Predictions of a model fitted to DFT for real and hypothetical materials (not calculations):

formula  functional  rigid work of separation [J/m2]
Zn(0001) contact to monolayer InSe  ML-r²SCAN+rVV10  0.35
monolayer MoSSe (Se side down) on Ti2CCl2  ML-r²SCAN+rVV10  0.29
Tl(101̄0) contact to monolayer PtSe₂  ML-r²SCAN+rVV10  0.53
NiSi₂(110) contact to monolayer GaSe  ML-r²SCAN+rVV10  0.33
Au(110) contact to monolayer α-In₂Se₃ (tetrahedral In down)  ML-r²SCAN+rVV10  0.63
Ta(111) contact to monolayer PbI₂  ML-r²SCAN+rVV10  1.05
monolayer SnS on Re(10-10)  ML-r²SCAN+rVV10  3.11
CoSi₂(110) contact to monolayer WSSe (Se side down)  ML-r²SCAN+rVV10  0.45
VTe₂ contact to monolayer GaSe  ML-r²SCAN+rVV10  0.25
Ga(010) contact to monolayer TiS₃  ML-r²SCAN+rVV10  1.04
monolayer Bi2Se3 on HfSiS  ML-r²SCAN+rVV10  0.30
Zn(0001) contact to monolayer Bi₂Te₃  ML-r²SCAN+rVV10  0.45
Cu(111) contact to monolayer HfSe₂  ML-r²SCAN+rVV10  0.88
monolayer GaS on Pt(110)  ML-r²SCAN+rVV10  1.27
Sb(011̄2) contact to monolayer ZrSe₂  ML-r²SCAN+rVV10  0.36
Ti(112̄0) contact to monolayer SnO  ML-r²SCAN+rVV10  3.04
Pb(111) contact to monolayer arsenene  ML-r²SCAN+rVV10  0.41
ZrC(100) contact to monolayer GeSe  ML-r²SCAN+rVV10  1.03
NbSe₂ contact to monolayer WSSe (S side down)  ML-r²SCAN+rVV10  0.30
Ir(110) contact to monolayer TiS₃  ML-r²SCAN+rVV10  3.06
Rh(111) contact to monolayer ZrS₃  ML-r²SCAN+rVV10  2.56
Cu(110) contact to monolayer α-In₂Se₃ (tetrahedral In down)  ML-r²SCAN+rVV10  0.92
HfN(100) contact to monolayer GaS  ML-r²SCAN+rVV10  1.91
CuZn(110) contact to monolayer MoTe₂  ML-r²SCAN+rVV10  0.70
monolayer GaS on IrTe2  ML-r²SCAN+rVV10  0.24
CoSi₂(111) contact to monolayer WSe₂  ML-r²SCAN+rVV10  0.38
CoSi₂(110) contact to monolayer HfSe₂  ML-r²SCAN+rVV10  0.56
TiTe₂ contact to monolayer PtS₂  ML-r²SCAN+rVV10  0.27
Pt₃Sn(111) contact to monolayer ZrS₃  ML-r²SCAN+rVV10  0.86
Cr(110) contact to monolayer ZrNCl  ML-r²SCAN+rVV10  0.88
Fe(110) contact to monolayer BiOBr  ML-r²SCAN+rVV10  0.62
Au(100) contact to monolayer BiOCl  ML-r²SCAN+rVV10  0.40